Estimates, from a fitted model

Columns: ML-estimated shear modulus [GPa]; ML-estimated average volume per atom [Å³]; ML-estimated thermal conductivity [W m⁻¹ K⁻¹]; ML-estimated melting temperature T_m [K]
Mg$_{0.08}$Al$_2$Zn$_{0.629}$Fe$_{0.18}$Cu$_{0.111}$O$_4$ | 100 9.61 7.5 1970
Al$_{0.32}$In$_{0.48}$Co$_{6.32}$W$_{0.88}$ | 90 11.99 14.6 1468
Zn$_{0.8}$Be$_{0.2}$Sb | 35 23.7 3.56 898
molybdenum monocarbide | 240 10.25 130 2913
Zr$_{0.03}$Ti$_{0.97}$C$_{0.98}$ | 190 10.69 40.0 3279
Tm$_2$Mg$_4$Cr$_2$C$_5$ | 74 13.09 5.9 1818
Ni$_3$Sb$_2$ | 51 15.44 23.6 1309
Sm2Zr3SeO8 | 70 14.54 2.31 2226
GaZr4O3 | 80 14.44 7.8 2147
TaTe$_{3.8}$Se$_{0.2}$ | 22 28.4 3.35 1324
Yb$_2$Hf$_2$O$_7$ | 100 12.49 2.67 2603
TiMnSb$_2$Pd$_2$ | 34 19.60 2.12 1194
KEuNi4As4 (P4/mmm) | 27 18.50 12.0 1328
Cd$_2$Si | 33 21.9 7.4 854
AlSiMo | 120 14.27 13.5 1955
Ba$_{0.92}$Ni$_4$Sn$_{6.7}$Sb$_{5.3}$ | 43 23.0 17.3 1072